- Hf0.85Mg0.15O1.85 glass: ML-r2SCAN+rVV10 (remark: a learned potential made the glass) formation energy -3.65 eV/atom